LaCl3 (space group R-3), at 300 K; ML-r2SCAN+rVV10; isotopically pure lattice thermal conductivity: 1.24 W/(m K)
Hg₂As₃Br (space group C2/c), absolute temperature 300 K; ML-r2SCAN+rVV10; isotopically pure lattice thermal conductivity: 1.09 W/(m K)
Na₂YSbSe₄ (space group P-1); ML-r2SCAN+rVV10; mean lattice thermal conductivity with one isotope of each element at 300 K by the Boltzmann equation in r2SCAN: 1.37 W/(m K)
orthorhombic potassium tetrathioantimonate; ML-r2SCAN+rVV10; mean lattice thermal conductivity with one isotope of each element at 300 K by the Boltzmann equation in r2SCAN: 0.45 W/(m K)
Tl₂NpSnS₄ (space group P2/m), absolute temperature 300 K; ML-r2SCAN+rVV10; isotopically pure lattice thermal conductivity: 0.99 W/(m K)
In₃Te₂AsSe (space group Pmm2), absolute temperature 300 K; ML-r²SCAN; isotopically pure lattice thermal conductivity: 2.89 W/(m K)
gadolinium oxyselenide (space group P-3m1), absolute temperature 300 K; ML-r²SCAN; isotopically pure lattice thermal conductivity: 14.2 W/(m K)
GaGe₂P (space group I-42d); ML-r2SCAN+rVV10; mean lattice thermal conductivity with one isotope of each element at 300 K by the Boltzmann equation in r2SCAN: 48 W/(m K)
Ca₈YIn₁₅O₃₂ (space group R-3m); ML-r²SCAN; mean lattice thermal conductivity with one isotope of each element at 300 K by the Boltzmann equation in r2SCAN: 9.3 W/(m K)
zirconium chloronitride (space group R-3m), absolute temperature 300 K; ML-r2SCAN+rVV10; isotopically pure lattice thermal conductivity: 15.1 W/(m K)
magnesium silicon arsenide (space group C222), temperature: 300; ML-r²SCAN; mean lattice thermal conductivity with one isotope of each element at 300 K by the Boltzmann equation in r2SCAN: 17.2 W/(m K)
Ga₈Nb₇SbO₃₂ (space group Cm), absolute temperature 300 K; ML-r²SCAN; isotopically pure lattice thermal conductivity: 5.1 W/(m K)
LaTa₂O₅N (space group P-3), absolute temperature 300 K; ML-r²SCAN; isotopically pure lattice thermal conductivity: 2.90 W/(m K)
Ca₃Ga₃SbSi₂O₁₄ (space group P2₁/c), absolute temperature 300 K; ML-r²SCAN; isotopically pure lattice thermal conductivity: 1.29 W/(m K)
EuGd2ScO6 (space group Ia-3), at 300 K; ML-r²SCAN; isotopically pure lattice thermal conductivity: 6.3 W/(m K)
CrZrSbO₆ (space group P4₂nm), absolute temperature 300 K; ML-r2SCAN+U; isotopically pure lattice thermal conductivity: 18.1 W/(m K)
BaNiTeF₈ (space group P2₁3), absolute temperature 300 K; ML-r2SCAN+U; isotopically pure lattice thermal conductivity: 0.89 W/(m K)
LaY(BO₃)₂ (space group Pmn2₁), absolute temperature 300 K; ML-r²SCAN; isotopically pure lattice thermal conductivity: 2.32 W/(m K)
AuScCr₄S₈ (space group F-43m), absolute temperature 300 K; ML-r²SCAN; isotopically pure lattice thermal conductivity: 2.64 W/(m K)
K₂CdGeO₄ (space group Pmn2₁), absolute temperature 300 K; ML-r²SCAN; isotopically pure lattice thermal conductivity: 1.53 W/(m K)
La₂BiPo₂O₃NTe (space group Pmm2), temperature: 300; ML-r²SCAN; mean lattice thermal conductivity with one isotope of each element at 300 K by the Boltzmann equation in r2SCAN: 2.56 W/(m K)
Pb3(AsO4)2 (space group P21/c); ML-r²SCAN; mean lattice thermal conductivity with one isotope of each element at 300 K by the Boltzmann equation in r2SCAN: 0.72 W/(m K)
Al₄Zn₃NiO₁₀ (space group P4₂/m), temperature: 300; ML-r²SCAN; mean lattice thermal conductivity with one isotope of each element at 300 K by the Boltzmann equation in r2SCAN: 22.5 W/(m K)
ordered ZnTe₀.₂₅S₀.₇₅ (space group P-43m); ML-r2SCAN+rVV10; mean lattice thermal conductivity with one isotope of each element at 300 K by the Boltzmann equation in r2SCAN: 16.2 W/(m K)